Machine-learning estimates, not calculations

formula; space group; system; functional; remark; result
3C-SiC; -; one O atom in place of a host C atom and a single Se atom replacing Si side by side; ML-HSE06; -; complex binding energy, O_C(+1) + Se_Si(+1) → O_C–Se_Si(+2) 1.98 eV
polar orthorhombic HfO2; Pca21; Ti_Hf-H_i complex; estimated HSE06; -; binding energy (positive if they attract) (Ti_Hf(-2) + H_i(-1) → Ti_Hf–H_i(-3)) -0.02 eV
theta-Al2O3; -; Ag on Al's site next to interstitial Na; ML-estimated HSE06; shallow levels aren't counted; transition level below conduction band (0/-1) 4.82 eV
wurtzite GaN; -; Mn_Ga substitutional defect as a nearest neighbour of an interstitial O atom; estimated HSE06; -; binding energy, neutral complex from neutral partners 0.94 eV
monoclinic ZrO2; P21/c; Ni interstitial beside substitutional Be on the Zr sublattice; ML-HSE06; shallow levels aren't counted; +1/0 charge-state transition energy above the VBM 1.44 eV
rutile GeO2; P42/mnm; nearest-neighbor pair of a nitrogen interstitial and a carbon interstitial; ML-estimated HSE06; shallow levels aren't counted; E(0/-1) − E_VBM 3.57 eV
diamond cubic Si; Fd-3m, no. 227; complex formed by a substitutional vanadium impurity and a substitutional Au impurity; surrogate HSE06; -; pair binding energy for (Au_Si-vanadium_Si)^{0} formed from Au_Si^{0} + vanadium_Si^{0} (positive means attraction) 1.39 eV
HfZrO4; Pc; nearest-neighbor pair of silicon in place of one zirconium atom and arsenic on the hafnium site, an ordered alloy; estimated HSE06; shallow levels aren't counted; +1/-1 level, VBM-referenced 3.47 eV
wurtzite AlN; -; C on the Al sublattice with interstitial Al as its nearest neighbour; ML-HSE06; -; binding energy of the -2 complex 6.72 eV